Crystal, Space group, Method, mh (∥ ab) [mₑ]
Cs2HgSe2 (cesium mercury selenide), "I4/mmm, #139", ML-r²SCAN+rVV10, 2.37
Cs3BaHg2Cl9 (cesium barium mercury chloride), "P-3m1, #164", ML-r²SCAN+rVV10, 0.98
Ba3(BO3)As, P63/mmc, ML-r²SCAN, 1.97
Cl6LiNaSe, "P-31c, #163", ML-r²SCAN, 9.2
AgBaFTe, "P4/nmm, #129", ML-r²SCAN, 0.46
SrZnO2 (strontium zinc oxide), "P3_121, #152", ML-r²SCAN, 5.9
CaS6SbV, "P-31c, #163", ML-r²SCAN, 1.83
Am2H2BrCl3, P3m1, ML-r²SCAN+rVV10, 12.4
ClHMg, "P4/nmm, #129", ML-r²SCAN, 2.12
HgNa2SiTe4, "I-42m, #121", ML-r²SCAN+rVV10, 0.61
Al2MgPo4, "I-42m, #121", ML-r²SCAN+rVV10, 0.45
MgAl4ZnS8 (magnesium aluminum zinc sulfide), "R-3m, #166", ML-r²SCAN+rVV10, 0.94
CaSrF4, R3m, ML-r²SCAN, 5.5
AlF8H5, "I-4, #82", ML-r²SCAN, 21.5
ILi5Se2, "I4/mcm, #140", ML-r²SCAN+rVV10, 1.12
Cs3Ca3LuF12, I4/m, ML-r²SCAN, 23.3